Approximate values from a learned model for known or invented materials:

We ran ML-r2SCAN+rVV10 with HSE06 band edges on the indium(001)/ML bismuth telluride contact (remark: this method failed a lab check) and found that its n-SBH is -0.75 eV.
When Ni migration by the vacancy mechanism in NiPdSb [P4/nmm] (path: the easiest) is calculated with ML-r2SCAN on a learned potential's paths, the migration energy barrier is 1.18 eV.
We ran ML-r2SCAN+rVV10 on a film of monoclinic lanthanum tantalate (001) on hexagonal calcium monophosphide (10-10) (remark: this method failed a lab check) and found that its interfacial work of separation is 1.41 J/m2.
When glassy Sc0.64Y0.36O0.863N0.425 is calculated with ML-r2SCAN (remark: a learned potential made the glass), the estimated electronic band gap taking tail states into account is 2.78 eV.